Estimated by a model fitted to DFT

At the ML-r2SCAN+rVV10 level, cubic Ca3SnO(110) deposited on m-LaVO4(010) shows a work of separation of 1.09 J/m². At the ML-r2SCAN+rVV10 level, a Ca(001)/Mo-ended Mo3Si(110) stack (remark: this method has passed no lab check, and failed one on pairs that react) shows a work of separation of 2.32 J/m². According to ML-r2SCAN+rVV10, P6222 TaGe2(10-11) on P63/mmc Ru(0001) has a work of separation of 3.83 J/m². According to ML-r2SCAN+rVV10, I-42d CuGaS2(101) on Pnnm FeAs2(010) has a work of separation of 0.7 J/m². According to ML-r2SCAN+rVV10, Pm-3m Ti3InN(100) on Fd-3m ZnGa2O4(100) (remark: this method failed a lab check: work of separation) has a work of separation of 3.97 J/m². According to ML-r2SCAN+rVV10, tetragonal TaTe4(100) deposited on tetragonal Ca4Sb2O(001) (remark: this method failed a lab check: work of separation) has a work of separation of 0.45 J/m². According to ML-r2SCAN+rVV10, orthorhombic Cr3C2(001) deposited on defect chalcopyrite ZnIn2Te4(100) (remark: this method failed a lab check: work of separation) has a work of separation of 1.84 J/m². According to ML-r2SCAN+rVV10, Cmcm NiB(010) on P4/mmm TiAl(001) has a work of separation of 4.53 J/m².